These calculated values have been blurred a little, so none is exact.

For reference, the approximate r2SCAN meta-GGA E_seg (relative to bulk In0.5Ga0.5As) for Bi_As or Bi_P at the In0.5Ga0.5As/InP(001) interface (0.72·10¹⁴ at./cm²) is about 0.0 eV.
For the ΔE_seg (bulk Si → interface) of Sb in place of Ge or Si at the interface of Si on Si0.75Ge0.25(001) (1.66×10¹⁴ per cm²) (remark: the alloy is an ordered stand-in), approximate HSE06 hybrid DFT yields 0.0 eV.
Question: For C_As at the Al0.25Ga0.75As/GaAs(001) interface (1.56·10¹⁴ at./cm²), what is the E_seg (relative to bulk Al0.25Ga0.75As) in approximate r2SCAN meta-GGA? Answer: 0.0 eV.
Note that the approximate r2SCAN meta-GGA E_seg (relative to bulk In0.5Al0.5As) for substitutional Mg on the Al, Ga or In site at the In0.5Al0.5As/In0.5Ga0.5As(001) heterointerface (0.72·10¹⁴ at./cm²) is about -0.09 eV.
Method: approximate r2SCAN meta-GGA; property: E_seg (relative to bulk GaAs); structure: interstitial H at the Al0.25Ga0.75As/GaAs(001) interface (1.56·10¹⁴ at./cm²); value: -0.03 eV.
The value we adopt for the approximate HSE06 hybrid DFT E_seg (relative to bulk Si0.75Ge0.25) of In in place of Ge or Si at the interface of Si0.75Ge0.25 on Si(001) (1.69×10¹⁴ per cm²) (remark: the alloy is an ordered stand-in) is 0.12 eV.
This section concerns Sn_Ga or Sn_In at the In0.25Ga0.75As/GaAs(001) interface (1.56·10¹⁴ at./cm²), whose E_seg (relative to bulk GaAs) in approximate r2SCAN meta-GGA is about -0.2 eV.
The E_seg (relative to bulk GaN) that approximate HSE06 hybrid DFT assigns to Te_N at the AlN/GaN(0001) interface (2.85·10¹⁴ at./cm²) is about 0.0 eV.
For Mn_Al or Mn_Ga at the AlAs/GaAs(001) interface (1.56·10¹⁴ at./cm²), we find the approximate HSE06 hybrid DFT E_seg (relative to bulk AlAs) to be -0.1 eV.
The approximate r2SCAN meta-GGA number for the E_seg (relative to bulk GaN) of P_N at the AlN/GaN(0001) interface (0.71·10¹⁴ at./cm²) is 0.03 eV.
The predicted E_seg (relative to bulk In0.5Al0.5P) for Bi_P at the In0.5Al0.5P/In0.5Ga0.5P(001) interface (1.55·10¹⁴ at./cm²), using approximate r2SCAN meta-GGA, is -0.29 eV.
The predicted E_seg (relative to bulk GaAs) for Mn_Al or Mn_Ga at the Al0.5Ga0.5As/GaAs(001) interface (1.56·10¹⁴ at./cm²), using approximate HSE06 hybrid DFT, is about -0.07 eV.
This section concerns the Li interstitial at the interface between Si0.75Ge0.25 and the Si(001) substrate (0.84·10¹⁴ at./cm²) (remark: the alloy is an ordered stand-in), whose E_seg (relative to bulk Si0.75Ge0.25) in approximate r2SCAN meta-GGA is about 0.1 eV.
